## orthorhombic FeCo2Ge3(110) slab (Cmmm)
an ML model of the study of adsorption in HSE06 (starting from r²SCAN's structures) results
adsorption energy of H by HSE06: -0.4 eV

## monoclinic BaAl3C2N (C2)
ML-r2SCAN results
formation energy: -0.5 eV/atom

## O2CuIn (I4/mmm)
ML-PBEsol results
estimated band gap: 0.1 eV

## monoclinic Au2Ga2Se3S (C2), iodine-for-selenium substitution, in the growth regime where the defect forms most readily
ML-r²SCAN with HSE06 band edges results
remark: further charges may be stable
formation energy with Fermi level in mid gap: 1.6 eV

## amorphous Ge39Te37Sb20Se4
ML-r²SCAN+rVV10 results
remark: a learned potential made the glass
density: 5.6 g/cm³

## orthorhombic BaCuFeO3 (Pna21), magnesium interstitial
an ML model of the study of a defect (r²SCAN, against HSE06's band edges, with one trapped carrier's self-interaction removed) results
remark: further charges may be stable
defect's formation energy in mid-gap, under the growth that favours it: 3.4 eV

## amorphous Nb0.5Hf0.5O1.64N0.41/4H-SiC gate stack
ML-r²SCAN with hybrid band edges results
remark: a learned potential made the glass; this method failed a lab check
electron barrier: -0.5 eV

## amorphous Al66Y34 oxide
ML-r2SCAN results
remark: a learned potential made the glass
static dielectric constant: 12